Read every value below as a machine-learned estimate of what the stated method would give, not as a calculation or measurement. Some random noise has been added.

For the Ca (001)/ReB2 (11-20) interface after the addition of H at a coverage of 1/2 ML (remark: not checked against measurements), we find the ML-estimated r²SCAN work of separation (relaxed, with the impurity staying on whichever surface gives the lower energy) to be 2.7 J/m².
For one Cu atom in an interstitial position sitting between the TiAl (L10) film and the SiGe (001) surface (remark: an idealized interface), the dopant segregation energy expected from ML-estimated r²SCAN is -2.0 eV.
For reference, the ML-estimated HSE binding energy for neutral defects (positive if bound) for the (Pd_i + O_N) complex in h-boron nitride (#194) is about 1.8 eV.
Turning to Sn (100) on CoSi (110) with B at an areal density of 6.2 nm^-2 trapped beneath the film (remark: not checked against measurements), the ML-estimated r²SCAN interfacial work of separation (both surfaces relaxed, impurity retained by the one that binds it more strongly) amounts to 0.64 J/m².
Within ML-estimated HSE, the association energy (isolated defects minus complex) for neutral pair from neutral constituents for a carbon interstitial defect neighboring a sulfur dopant on an arsenic site (C(i)–S(As)) in AsGa comes to 1.6 eV.
Note on an interstitial S atom at the interface of ScGe on SiGe (001) (remark: an idealized interface): interface segregation energy with ML-estimated r²SCAN is about -2.2 eV.
The ML-estimated r2SCAN+rVV10 functional places the interfacial work of separation (both surfaces relaxed, impurity retained by the one that binds it more strongly) for RuAl (110) in contact with Mg-ended KMgF3 (001) across an interface containing 7.4 atoms of S per square nanometre (remark: this method failed a lab check: a work of adhesion's change between two substrates) at 0.5 J/m².
At the ML-estimated r2SCAN+rVV10 level, the work of separation for W (110) on HfN (110) with H at a coverage of 0.33 ML where the two meet (remark: this method has passed no lab check, and failed one on pairs that react) is 3.14 J/m².
According to ML-estimated HSE, the binding energy (positive if they attract) (between neutral defects) for an Y–Hf defect pair (Y_{Ge}–Hf_{i}) in zinc-blende Si0.5Ge0.5 (an ordered alloy) equals about 2.5 eV.
The value we adopt for the ML-estimated r²SCAN segregation energy per atom (most stable interface position minus a position inside the semiconductor) of the Pt interstitial at the interface between NbO and Si (111) (remark: an idealized interface) is about -1.19 eV.
What does ML-estimated r²SCAN give for the segregation energy (best interface site versus semiconductor bulk, negative values favour pile-up) of an interstitial Pd atom at the boundary between Si (110) and a film of Nb3Sn (remark: an idealized interface)? about -2.4 eV.
The ML-estimated HSE number for the binding energy (positive if they attract) (between neutral defects) of the Mn_i–F_Ge center in zinc-blende SiGe (alloy with ordered site occupancy) is 2.25 eV.
Property: association energy (energy released on pairing) for neutral pair from neutral constituents; system: Mo on Y's site next to interstitial S in cubic Y2O3 (Ia-3); ML-estimated HSE value: about 1.7 eV.
Using ML-estimated HSE, we find that the complex binding energy for neutral defects (positive = bound) for Sn on Si's site next to interstitial Zn in zinc-blende SiGe (F-43m, an ordered alloy) is about 0.3 eV.
